Machine-learning estimates for known or invented materials:

crystal & symmetry & case & functional & remark & result \\
\hline
Au3Ru gate electrode on HfSiO4 & - & - & ML-r²SCAN & a learned potential made the glass & unrelaxed work of adhesion 0.30 J/m² \\
Mg2Cd3TeSe4 & I-42m & substitutional As impurity at the Se site & an ML model of the study of a defect (r2SCAN+rVV10, against HSE06's band edges, with one trapped carrier's self-interaction removed) & further charges may be stable & defect formation energy (DFE) with EF at the center of the band gap, under defect-favoring growth conditions 0.85 eV \\
crystalline TaVN2 gate electrode on HfSiO4, interfacial oxygen 2 nm⁻² & - & - & ML-r²SCAN & a learned potential made the glass; this method failed a lab check & effective gate work function φm,eff 4.55 eV \\
amorphous Y75Ge17Al8 oxide & - & - & ML-r2SCAN+rVV10 & a learned potential made the glass & tensile modulus 110 GPa \\
SrFe2OS2 & Pmmn & migration of the Fe vacancy, ion charge: 2, path: the easiest & ML-HSE06 on a learned potential's paths & - & E_mig 1.06 eV \\
FeGa7(BP4O16)(PO4)5 & P1 & neutral O vacancy, O-rich & ML-r2SCAN+U & - & formation energy E_f 4.04 eV \\
52Nb2O5·48La2O3 glass & - & - & ML-r2SCAN with HSE06's shift & a learned potential made the glass; this method failed a lab check & estimated band gap energy by the Tauc method 4.60 eV \\
In0.25Ga0.75As0.625Sb0.375/Hg0.0625Zn0.25Cd0.6875S0.0625Se0.9375 on InAs(110) & - & - & ML-HSE06 with spin–orbit coupling & this method failed a lab check & valence-band offset (In0.25Ga0.75As0.625Sb0.375 minus Hg0.0625Zn0.25Cd0.6875S0.0625Se0.9375) 1.16 eV \\
Cu(Tl) alloy at 750 K & - & - & ML-r²SCAN & - & free energy of solute segregation to grain boundaries -0.73 eV \\
CuZn2AlS4 & Pmn21 & migration of the Al vacancy, ion charge: 1, path: the easiest & ML-HSE06 on a learned potential's paths & - & E_mig 1.53 eV \\
C18H15NO6 & P-1 & - & ML-r2SCAN+rVV10 & - & estimated energy band gap 2.30 eV \\
amorphous Si73C22H5 at 1.963 g/cm³ & - & - & ML-r2SCAN+rVV10 & a learned potential made the glass & formation energy per atom (E_form) 0.37 eV per atom \\
BiGa3O6 & Pca21 & - & ML-r²SCAN & - & G-modulus 55 GPa \\
Hg2OS & Pm & O migration by the vacancy mechanism, charge: -2, path: the easiest & ML-r2SCAN on a learned potential's paths & - & E_mig 0.89 eV \\
Sr2ZnO3 & P-3m1 & substitutional Li impurity at the Sr site & ML-r2SCAN with HSE06 band edges & further charges may be stable & transition level ε(0/1-) measured from the VBM 0.98 eV \\
O solute in hcp Co at 700 K & - & - & ML-r²SCAN & - & free energy of solute segregation to grain boundaries -0.87 eV \\
AlTiTaN4 & Cmc21 & (100) surface & ML-r²SCAN & - & specific surface energy 1.70 J/m² \\
interface of In0.1875Al0.625Ga0.1875P with AlAs, pseudomorphic on GaAs(110) & - & - & ML-HSE06 with spin–orbit coupling & this method failed a lab check & conduction-band offset (AlAs minus In0.1875Al0.625Ga0.1875P) 0.05 eV \\
LaAlSb2 & P4/nmm & neutral Sb vacancy, Sb-rich & ML-r2SCAN+rVV10 & - & formation energy E_f 1.44 eV \\
Al4CaS7 & Pc & - & ML-r²SCAN & - & electron effective mass 0.61 m_e \\
Y6Ge2PSe3 & C2/m & - & ML-r²SCAN & - & estimated energy band gap 0.00 eV \\
SrAuSn & Pnma & (101)-oriented surface & ML-r²SCAN & - & work function 2.65 eV \\
SrIrZnGa2 & P4/mmm & - & ML-r²SCAN & - & ΔEf -0.52 eV per atom \\
InPtGaO4 & P4122 & - & ML-r2SCAN+U & - & estimated energy band gap 1.09 eV \\
KTaO3/Ba0.5Pb0.5TiO3 on KTaO3(001) & - & - & an ML model of a dielectric-dependent hybrid with spin–orbit coupling & this method failed a lab check & valence-band offset (KTaO3 minus Ba0.5Pb0.5TiO3) -0.95 eV \\
Hf3Rh5 on In2AsP(001) & - & - & ML-r²SCAN & - & interfacial energy γ 0.65 J/m² \\
Fe2MgAl & P4/mmm & - & ML-HSE06 & - & estimated energy band gap 0.00 eV \\
NaAgXeO2 & I41/amd & - & ML-r2SCAN and HSE06 & - & high-frequency dielectric constant ε∞ 4.21 \\
Ca2N/α-In2Se3 monolayer (tetrahedral In down) junction & - & - & ML-r2SCAN+rVV10 with HSE06 band edges & this method failed a lab check & Ec − EF at the interface 0.28 eV \\
Si0.59La0.21Al0.2O0.399N0.931 glass & - & - & ML-r2SCAN with HSE06's shift & a learned potential made the glass; this method failed a lab check & estimated band gap energy by the Tauc method 4.27 eV \\
film of TiSi2(010) (Fddd) on CuAlO2(01-12) (R-3m) & - & - & ML-r2SCAN+rVV10 with HSE06 band edges & this method failed a lab check & Ec − EF at the interface 1.47 eV \\
BaLaScTiO6 & R3 & temperature: 300 & ML-r²SCAN & - & directionally averaged lattice thermal conductivity κl at room temperature for a monoisotopic composition (Peierls–Boltzmann equation, r2SCAN) 2.80 W/(m K) \\